Task: estimate the ML-r2SCAN+rVV10 result for CsKNaSb (cesium potassium sodium antimonide) (space group P3̄m1, no. 164) (at 300 K).
Answer: lattice component of thermal conductivity (κ_l) 0.82 W m-1 K-1

Q: What does ML-r2SCAN+rVV10 give for a-Ge₄₉Si₁₀Te₂₄Se₁₇ (remark: a learned potential made the glass)?
A: The average coordination number is 3.2.

Task: estimate the ML-DFT-r2SCAN result for intermetallic TiTaIr₂Al (space group I4̄m2, no. 119).
Answer: imaginary part of the dielectric constant due to interband transitions at 1.25 eV 24.4

Task: estimate the ML-r2SCAN+rVV10 result for Rb2NaBr3 (space group Pnma).
Answer: electron effective mass along the c axis 0.36 m_e

Q: What does ML-r2SCAN+rVV10 give for Ca4PI5 (space group C2/m)?
A: The energy separation to the next conduction band is 0.46 eV.

Task: estimate the ML-DFT-r2SCAN result for RbMg(NH)(NH₂) (space group Pnma, no. 62).
Answer: electron-polaron mass m_pol 0.69 m_e

Q: What does ML-DFT-r2SCAN give for intermetallic CuAg₃Au₂ (space group P1̄, no. 2)?
A: The transport spin polarisation is 22 %.

Task: estimate the ML-DFT-r2SCAN result for Ba2BiF8 (space group Immm).
Answer: minimum plasma frequency 0.23 eV

Task: estimate the ML-DFT-r2SCAN result for intermetallic Al₄AuZn₃ (space group Pmm2, no. 25).
Answer: volume-normalized absorption cross section of a small nanosphere in water (700–1350 nm) 2.49 μm²/μm³

Task: estimate the ML-DFT-r2SCAN result for LaCu₃S₄ (lanthanum copper sulfide) (space group Pm3̄n, no. 223).
Answer: modulus of hydrostatic compression 89 GPa

Task: estimate the ML-DFT-r2SCAN result for intermetallic W₂Rh (space group I4/mcm, no. 140).
Answer: crystallographic density D_x 17.3 g/cm³

Task: estimate the ML-DFT-r2SCAN result for KCuVO₄ (potassium copper vanadium oxide) (space group Cmce, no. 64).
Answer: elastic stiffness C12 33 GPa